crystal & space group & case & method & remark & result \\
\hline
V12FeCoGe2 & R3m & - & ML-r2SCAN & - & estimated bandgap 0.00 eV \\
Ga0.625In0.375As/Al0.5625Ga0.4375As0.5625P0.4375 heterojunction, (001) orientation, at the in-plane lattice constant of InP & - & - & ML-HSE06+SOC & this method failed a lab check & VBM of In0.375Ga0.625As relative to Al0.5625Ga0.4375As0.5625P0.4375 0.27 eV \\
GeSi & Pmma & (100) surface & ML-RPBE & - & adsorption energy of atomic nitrogen at the GGA-RPBE level 0.10 eV \\
CdZn4S5 & P3m1 & (10-12) surface, from the bulk band edges & ML-r2SCAN & - & ionization energy 6.05 eV \\